# Output of a DFT surrogate for real and hypothetical materials (not simulated directly)

With ML-r2SCAN+rVV10 and r2SCAN, we obtain for YGe10Te4PS3 (space group P1, no. 1) a hole polaron binding of 8.6 meV. With ML-r²SCAN, we obtain for NiZrB2O6 (space group R-3, no. 148) a hole polaron binding of 295 meV. With ML-r²SCAN, we obtain for Ba3B3SbSeO14 (space group P-1, no. 2) a hole polaron binding of 358 meV. With ML-r²SCAN, we obtain for Cu2Ga2Tm2Se2S5 (space group P21, no. 4) a hole polaron binding of 41 meV. Calculations on SmB3O6 (space group C2/c) with ML-r²SCAN yield a hole polaron binding of 360 meV. With ML-r²SCAN, we obtain for ZrRaO3 (space group R3m, no. 160) a hole polaron binding of 270 meV. With ML-r²SCAN, we obtain for Sm2V3B3SO14 (space group P-3m1) a hole polaron binding of 309 meV. Calculations on LiTcO4 (space group P21/m) with ML-r²SCAN yield a hole polaron binding of 296 meV. With ML-r²SCAN, we obtain for Tb3Cu3P4 (space group I-43d) a hole polaron binding of 8.8 meV. With ML-r²SCAN, we obtain for Al7BP8 (space group Cm, no. 8) a hole polaron binding of 27.0 meV. Calculations on InGeCl3 (space group R3c, no. 161) with ML-r²SCAN yield a hole polaron binding of 110 meV. Calculations on ordered Al0.25Ga1.75S3 (space group Imm2, no. 44) with ML-r2SCAN+rVV10 and r2SCAN yield a hole polaron binding of 81 meV. Calculations on MgNd2BaSe2O9 (space group P3, no. 143) with ML-r²SCAN yield a hole polaron binding of 258 meV. Calculations on La(OH)2Cl (space group P21/m) with ML-r2SCAN+rVV10 and r2SCAN yield a hole polaron binding of 225 meV. With ML-r²SCAN, we obtain for KP4N7 (space group Pnma, no. 62) a hole polaron binding of 281 meV. With ML-r²SCAN, we obtain for In2BaO4 (space group Imma, no. 74) a hole polaron binding of 215 meV.